Formula  Theory  Remark  Result
Zr0.8Nd0.2O1.9 gate dielectric on 4H-SiC  ML-r2SCAN with hybrid band edges  a learned potential made the glass; this method failed a lab check; 4f levels left out  CBM of Zr0.8Nd0.2O1.9 relative to 4H-SiC 0.3 eV
Si0.9Mg0.1O1.9 gate dielectric on Si  ML-r2SCAN with hybrid band edges  a learned potential made the glass; this method failed a lab check  CBM of Si0.9Mg0.1O1.9 relative to Si 2.9 eV
Dy0.8Si0.2O1.6 gate dielectric on ML WSe2  ML-r2SCAN with hybrid band edges  a learned potential made the glass; this method failed a lab check; 4f levels left out  CBM of Dy0.8Si0.2O1.6 relative to WSe2 2.6 eV
Y0.6Ca0.4O1.3 gate dielectric on Ge  ML-r2SCAN with hybrid band edges  a learned potential made the glass; this method failed a lab check  CBM of Y0.6Ca0.4O1.3 relative to Ge 2.4 eV
Ga0.6Er0.4O1.09N0.27 gate dielectric on GaN  ML-r2SCAN with hybrid band edges  a learned potential made the glass; this method failed a lab check; 4f levels left out  CBM of Ga0.6Er0.4O1.09N0.27 relative to GaN 0.7 eV
Al0.6Ho0.4O1.5 gate dielectric on GaN  ML-r2SCAN with hybrid band edges  a learned potential made the glass; this method failed a lab check; 4f levels left out  CBM of Al0.6Ho0.4O1.5 relative to GaN 2.0 eV
Sn0.8Ti0.2O1.22N0.52 gate dielectric on 4H-SiC  ML-r2SCAN with hybrid band edges  a learned potential made the glass; this method failed a lab check  CBM of Sn0.8Ti0.2O1.22N0.52 relative to 4H-SiC -1.3 eV
Si0.7Sc0.3O1.13N0.48 gate dielectric on GaN  ML-r2SCAN with hybrid band edges  a learned potential made the glass; this method failed a lab check  CBM of Si0.7Sc0.3O1.13N0.48 relative to GaN 2.7 eV
Tb0.6Nd0.4O1.29N0.14 gate dielectric on Si  ML-r2SCAN with hybrid band edges  a learned potential made the glass; this method failed a lab check; 4f levels left out  CBM of Tb0.6Nd0.4O1.29N0.14 relative to Si 1.4 eV
B0.8Si0.2O0.97N0.42 gate dielectric on ML MoS2  ML-r2SCAN with hybrid band edges  a learned potential made the glass; this method failed a lab check  CBM of B0.8Si0.2O0.97N0.42 relative to MoS2 3.2 eV
Mg0.9Er0.1O1.05 gate dielectric on ML MoS2  ML-r2SCAN with hybrid band edges  a learned potential made the glass; this method failed a lab check; 4f levels left out  CBM of Mg0.9Er0.1O1.05 relative to MoS2 3.0 eV
La0.7Nb0.3O1.8 gate dielectric on InAs  ML-r2SCAN with hybrid band edges  a learned potential made the glass; this method failed a lab check  CBM of La0.7Nb0.3O1.8 relative to InAs 3.1 eV
Y0.8Sr0.2O1.2N0.13 gate dielectric on GaN  ML-r2SCAN with hybrid band edges  a learned potential made the glass; this method failed a lab check  CBM of Y0.8Sr0.2O1.2N0.13 relative to GaN 1.2 eV
amorphous Hf2Sc2O7 on 4H-SiC  ML-r2SCAN with hybrid band edges  a learned potential made the glass; this method failed a lab check  CBM of Hf2Sc2O7 relative to 4H-SiC 0.7 eV
Ge0.8Ga0.2O1.8 gate dielectric on GaN  ML-r2SCAN with hybrid band edges  a learned potential made the glass; this method failed a lab check  CBM of Ge0.8Ga0.2O1.8 relative to GaN 0.8 eV
amorphous Tb0.5Sc0.5O0.91N0.39 on GaN  ML-r2SCAN with hybrid band edges  a learned potential made the glass; this method failed a lab check; 4f levels left out  CBM of Tb0.5Sc0.5O0.91N0.39 relative to GaN 1.0 eV